Si-Ta-O glass (cation ratio Si:Ta = 61:39) by ML-r²SCAN+rVV10 (remark: a learned potential made the glass) => mass density 4.33 g cm⁻³
amorphous Ir80Hf6Y14 by ML-DFT (r2SCAN) (remark: a learned potential made the glass) => mass density 14.73 g cm⁻³
amorphous Hf76Zr13Al11 oxide by ML-r²SCAN+rVV10 (remark: a learned potential made the glass) => mass density 8.47 g cm⁻³
Si-Ba-Al-O glass (cation ratio Si:Ba:Al = 65:20:15) by ML-r²SCAN+rVV10 (remark: a learned potential made the glass) => mass density 3.13 g cm⁻³
amorphous S56Zr28Ga16 oxide by ML-r²SCAN+rVV10 (remark: a learned potential made the glass) => mass density 3.60 g cm⁻³
amorphous Si51Mg49 oxynitride with 5% N by ML-r²SCAN+rVV10 (remark: a learned potential made the glass) => mass density 2.78 g cm⁻³
Ta-doped SiO₂ glass (22 cation % Ta) by ML-r²SCAN+rVV10 (remark: a learned potential made the glass) => mass density 3.42 g cm⁻³
germanium-antimony-tellurium-selenium glass (22 at.% Ge, 5 at.% Sb, 26 at.% Te and 47 at.% Se) by ML-r²SCAN+rVV10 (remark: a learned potential made the glass) => mass density 4.72 g cm⁻³
amorphous Si79Mo21 oxynitride with 44% N by ML-r²SCAN+rVV10 (remark: a learned potential made the glass) => mass density 3.36 g cm⁻³
Al-W-Si-O glass (cation ratio Al:W:Si = 65:19:16) by ML-r²SCAN+rVV10 (remark: a learned potential made the glass) => mass density 3.93 g cm⁻³
amorphous Bi67Ti26Zn7 oxide by ML-r²SCAN+rVV10 (remark: a learned potential made the glass) => mass density 7.56 g cm⁻³
(Si₀.₄₇Ge₀.₂₄Ti₀.₁₆Zr₀.₁₃)O₂ glass by ML-r²SCAN+rVV10 (remark: a learned potential made the glass) => mass density 3.11 g cm⁻³
B₂₃.₄Si₂₂.₄O₂.₇N₅₁.₅ glass by ML-r²SCAN+rVV10 (remark: a learned potential made the glass) => mass density 2.71 g cm⁻³
Al-Si-Zn-P-O glass (cation ratio Al:Si:Zn:P = 42:27:26:5) by ML-r²SCAN+rVV10 (remark: a learned potential made the glass) => mass density 3.29 g cm⁻³
Al-Te-Zn-O glass (cation ratio Al:Te:Zn = 39:36:25) by ML-r²SCAN+rVV10 (remark: a learned potential made the glass) => mass density 4.71 g cm⁻³
Zr-Ta-La-O glass (cation ratio Zr:Ta:La = 55:28:17) by ML-r²SCAN+rVV10 (remark: a learned potential made the glass) => mass density 6.46 g cm⁻³
amorphous Ge29S51Se20 by ML-r²SCAN+rVV10 (remark: a learned potential made the glass) => mass density 3.01 g cm⁻³
Zr-doped La₂O₃ glass (4 cation % Zr) by ML-r²SCAN+rVV10 (remark: a learned potential made the glass) => mass density 6.18 g cm⁻³
(Y₀.₈₃Bi₀.₁₇)₂O₃ glass by ML-r²SCAN+rVV10 (remark: a learned potential made the glass) => mass density 5.85 g cm⁻³
Ca-doped B₂O₃ glass (19 cation % Ca) by ML-r²SCAN+rVV10 (remark: a learned potential made the glass) => mass density 2.34 g cm⁻³
amorphous Ti59Nb24La17 oxide by ML-r²SCAN+rVV10 (remark: a learned potential made the glass) => mass density 4.64 g cm⁻³
Hf₂₄.₁Ga₁₁.₉O₆₀.₂N₃.₈ glass by ML-r²SCAN+rVV10 (remark: a learned potential made the glass) => mass density 8.34 g cm⁻³
B-Zn-Mg-Al-O glass (cation ratio B:Zn:Mg:Al = 57:25:15:3) by ML-r²SCAN+rVV10 (remark: a learned potential made the glass) => mass density 3.10 g cm⁻³
Al-Ta-Si-O glass (cation ratio Al:Ta:Si = 56:25:19) by ML-r²SCAN+rVV10 (remark: a learned potential made the glass) => mass density 4.48 g cm⁻³